compound	space group	case	functional	remark	result
hexagonal La6CuTe2	P-62m	(10-10) slab	ML-r2SCAN	-	vacuum work function 2.80 eV
Al0.5Ta0.5O1.71N0.19 in contact with monolayer WS2	-	-	ML-r2SCAN with hybrid band edges	a learned potential made the glass; this method failed a lab check	CBO (Al0.5Ta0.5O1.71N0.19 relative to WS2) 0.97 eV
amorphous Sc0.7Mg0.3O1.35 on monolayer MoSe2	-	-	ML-r2SCAN with hybrid band edges	a learned potential made the glass; this method failed a lab check	CBO (Sc0.7Mg0.3O1.35 relative to MoSe2) 2.68 eV
GaP–InAs1−xPx (x = 0.5625) heterointerface (substrate: AlAs(001))	-	-	ML-HSE06+SOC	this method failed a lab check	conduction band offset of InAs0.4375P0.5625 with respect to GaP -0.37 eV
Sr2YbRuO6	P21/c	-	ML-r2SCAN	without LO-TO splitting	highest phonon wavenumber at q = 0 (without LO–TO splitting) 737 cm-1
trigonal Y3As2Se7	P3	neutral selenium-site vacancy, Se-rich	ML-r2SCAN+rVV10	-	defect formation energy 1.21 eV
α-Al(100) contact on tetragonal Ba4Sb2O(001)	-	-	ML-r2SCAN+rVV10 with HSE06 band edges	this method failed a lab check	n-type barrier height 0.35 eV
orthorhombic Cs3IO5	Cmcm	chlorine at the oxygen position	ML-r2SCAN with HSE06 band edges	further charges may be stable	charge-state transition level (+1/0) referenced to the VBM 1.58 eV
monoclinic C4H18Ca2Cl4O8	C2/c	-	ML-r2SCAN+rVV10	-	hole effective mass m_p* 6.7 m0
Sr on GaSb(001)	-	-	ML-r2SCAN	-	interfacial energy σ -3.02 J m⁻²
cubic In7AlSb8	F-43m	-	ML-r2SCAN+rVV10	-	average linear thermal expansion coefficient at 300 K 5.3 ×10⁻⁶ K⁻¹
glassy 38.6MgO–13.6Na2O–25SrO–22.7SiO2 (mol%)	-	-	ML-r2SCAN+rVV10	a learned potential made the glass	Young's modulus 70 GPa
glassy As27Al6Se53S14	-	-	an ML model of a learned potential	-	mass per unit volume 3.91 g/cc
rhombohedral Hf5Zr5C6N4	R-3m	-	ML-PBEsol	-	B_0 259 GPa
In0.375Al0.625As0.3125Sb0.6875/In0.25Ga0.75As0.0625Sb0.9375 on InP(001)	-	-	ML-HSE06+SOC	this method failed a lab check	valence band offset of In0.375Al0.625As0.3125Sb0.6875 with respect to In0.25Ga0.75As0.0625Sb0.9375 -0.45 eV
InxGa1−xAs (x = 0.5)–Zn0.375Cd0.1875Mg0.4375Se heterointerface (substrate: In0.4375Ga0.5625P(001))	-	-	ML-HSE06+SOC	this method failed a lab check	conduction band offset of Zn0.375Cd0.1875Mg0.4375Se with respect to In0.5Ga0.5As 0.44 eV